Properties predicted by machine learning for real and hypothetical materials (not simulated directly):

1. amorphous Ti–Bi–O (27 at.% Ti, 7.6 at.% Bi and 65.4 at.% O): ML-r²SCAN+rVV10 (remark: a learned potential made the glass) E-modulus 102 GPa
2. Fm-3m Pb(100) deposited on Pnma CaH2(011): ML-r²SCAN+rVV10 with HSE06 band edges (remark: this method failed a lab check) Schottky barrier height for electrons 1.59 eV
3. amorphous La–Sc–O (20.8 at.% La, 19.2 at.% Sc and 60 at.% O): ML-r²SCAN+rVV10 (remark: a learned potential made the glass) mass density (ρ) 5.33 g cm⁻³
4. Sn2CoSr4 (No. 12): ML-r2SCAN room-temperature resistivity 135 μΩ·cm